However they are worded, all statements below give machine-learned estimates of the named method's results, not calculations or measurements. Some random noise has been added.

The ML-estimated DFT-r2SCAN data give the relaxed separation work for the Ni (001)/baddeleyite-type HfO2 (001) junction incorporating 7.6 atoms of Zr per square nanometre (remark: not checked against measurements) as 2.67 J/m².
The complex binding energy (positive = bound) for neutral defects for substitutional cobalt on the zinc site next to interstitial boron in wurtzite ZnO (P6₃mc, #186), according to ML-estimated DFT-HSE06, is about 2.7 eV.
Based on ML-estimated DFT-r2SCAN, the best-site segregation energy for one F atom in an interstitial position at the junction of Pd and Ge (001) (remark: an idealized interface) is estimated at -1.2 eV.
For the Eb for neutral defects (energy released on pairing) of Ag on Cu's site next to Ru on Cu's site in Cu2O (Pn-3m), ML-estimated DFT-HSE06 yields about 0.05 eV.
The ML-estimated r²SCAN+rVV10 functional places the work of separation after relaxation for the Pd (001)/SnO2 (101) interface with 7.4e14 C atoms per square centimetre (remark: this method failed a lab check: a work of adhesion's change between two substrates) at about 0.9 J/m².
Method: ML-estimated DFT-HSE06; property: pairing energy (neutral pair from neutral constituents, positive means attraction); structure: a defect pair of a Zr interstitial defect and a Li interstitial defect ($\mathrm{Zr_{i}}$–$\mathrm{Li_{i}}$) in 4H-SiC (P6$_{3}$mc, No. 186); value: 1.0 eV.
The value we adopt for the ML-estimated DFT-r2SCAN dopant segregation energy (best interface site relative to the semiconductor interior, negative if the interface is preferred) of As on a host lattice site at the interface that Si (111) forms with PtGe (MnP type) (remark: an idealized interface) is -0.50 eV.
ML-estimated DFT-r2SCAN puts the interfacial dopant segregation energy for Sb occupying one Si site placed at the Er2Pt-on-Si (001) interface (remark: an idealized interface) at about -1.2 eV.
Entry for Cu3Au (111)/tetragonal zirconia-type ZrO2 (101) with Cl at a coverage of 1/4 ML between film and substrate (remark: not checked against measurements): ML-estimated DFT-r2SCAN work of separation (relaxed separated slabs minus the joined interface, per unit area, with the impurity on its preferred side) = 0.0 J/m².
Within ML-estimated DFT-HSE06, the binding energy of the complex for neutral pair from neutral constituents (positive means attraction) for Ti on Zn's site next to interstitial Zn in wurtzite ZnO (P63mc) comes to -0.6 eV.
Modelling a layer of Sn (100) on a substrate of Mo2B (101) with S impurities at 6.6e14 cm⁻² sandwiched between them (remark: this method has passed no lab check, and failed one on pairs that react) with ML-estimated r²SCAN+rVV10, one finds that the work of separation after relaxation is 0.6 J/m².
Here the Eb (isolated defects minus complex) for neutral pair from neutral constituents for the (S_{P} + Zrᵢ) complex in zinc-blende GaP is given by ML-estimated DFT-HSE06 as 0.4 eV.
The ML-estimated DFT-r2SCAN number for the work of separation (relaxed separated slabs minus the joined interface, per unit area, with the impurity on its preferred side) of B-terminated Mo2B (001) coated with Cu (111), with S at 1/4 monolayer coverage at the boundary (remark: not checked against measurements) is 0.9 J/m².
Within the ML-estimated DFT-r2SCAN approximation, the relaxed work of adhesion for W (110) in contact with B-terminated W2B (001) across an interface containing a sheet density of 3.2e14 O atoms per cm² (remark: not checked against measurements) takes the value 3.0 J/m².
For the Cu (111)/TiSi-terminated Ti5Si3 (10-11) stack with H at a coverage of 0.14 ML between the layers (remark: not checked against measurements), the ML-estimated DFT-r2SCAN relaxed separation work (lower of the values for leaving the impurity on the film or on the substrate) is 2.3 J/m².
